Every entry in this file is a machine-learned estimate of what the listed functional would return, not a calculated or measured result. Some random noise has been added.

As for one F atom in an interstitial position and Zr substituting for Cd side by side in CdTe (F-43m), the defect-pair binding energy (all species neutral, positive for attraction) with ML-HSE06 comes out at 2.8 eV.
As for one W atom in an interstitial position immediately neighbouring Mg on the Al sublattice in zinc-blende AlAs, the complex binding energy (sum of the two neutral formation energies minus that of the neutral pair) with ML-HSE06 comes out at 2.0 eV.
For La substituting for Ge in the first coordination shell of substitutional Bi on the O site in quartz-type GeO2 (remark: all defects neutral), we find the ML-HSE06 pairwise binding energy to be about 3.27 eV.
Result for a complex of one F atom in place of a host O atom and a single Cu atom replacing Ga at nearest-neighbour separation in β-Ga2O3, ML-HSE06 level, association energy (energy released on pairing, with all species neutral): 2.9 eV.
The complex binding energy (sum of the two neutral formation energies minus that of the neutral pair) obtained with ML-HSE06 for substitutional Ru on the B site and the W-on-B substitution on neighbouring sites in bulk hexagonal BN is 1.6 eV.
As for As substituting for Se and one Li atom in place of a host W atom in adjacent positions in the monolayer WSe2 lattice, the defect binding energy (pair and separate parts all uncharged, positive means bound) with ML-HSE06 comes out at 0.8 eV.
For the defect-pair binding energy (all species neutral, positive for attraction) for one Bi atom in place of a host O atom next to Br on the O sublattice in ZnO (P63mc), the ML-HSE06 value is 0.5 eV.
The ML-HSE06 functional places the binding energy (drop in energy from two distant neutral defects to one neutral pair) for the first-neighbour pair formed by Pd at a site normally held by W and a single H atom replacing S in monolayer WS2 at about 2.18 eV.
In ML-HSE06, the neutral-pair binding energy associated with the V_Mo defect adjacent to the Mg-on-Mo substitution in monolayer MoS2 is about 0.42 eV.
The neutral-pair binding energy (positive when the pair is more stable than its separate neutral parts) obtained with ML-HSE06 for Cd at a site normally held by Zr adjacent to W substituting for Zr in Hf0.5Zr0.5O2 in hafnia's polar orthorhombic form, with Hf and Zr in alternate (001) planes is about 1.8 eV.
Checked the ML-HSE06 pair dissociation energy (energy needed to split the neutral pair into isolated neutral defects) for the nearest-neighbour configuration of a single Bi atom replacing As and the C interstitial in In0.5Ga0.5As, with In and Ga in alternate (001) planes (the real alloy is mostly random) and got 0.4 eV.
As for one Mn atom in place of a host Al atom next to interstitial Pd in LaAlO3, the binding energy (neutral pair relative to its separate neutral parts, positive if bound) with ML-HSE06 comes out at 0.9 eV.
Applied to a single B atom replacing Zn as a nearest neighbour of interstitial Ni in zinc-blende ZnTe, ML-HSE06 gives the pair binding energy (neutral charge states, negative if unbound) as about 1.3 eV.
Checked the ML-HSE06 neutral binding energy (referenced to the two isolated neutral defects, positive if pairing is favoured) for a defect pair in θ-Al2O3 with one Si atom in place of a host O atom next to Br substituting for O and got 1.78 eV.
The defect-pair binding energy that ML-HSE06 assigns to zinc-blende InP with a single F interstitial sitting right next to a single Co atom replacing In (remark: all defects neutral) is about 0.73 eV.
For an extra Nb atom on the monolayer directly beside the Hf-on-Te substitution in monolayer MoTe2, the ML-HSE06 pair stabilization energy (energy saved by combining two neutral defects into a neutral complex) is 1.0 eV.
The binding energy (separated minus paired, all defects neutral) that ML-HSE06 assigns to monolayer MoS2 with a single Na atom replacing Mo sitting right next to Cl at a site normally held by S is 2.6 eV.
The entry for interstitial Au directly beside a single Ge atom replacing Zn in ZnSe (remark: all defects neutral) records the ML-HSE06 binding energy as 2.2 eV.
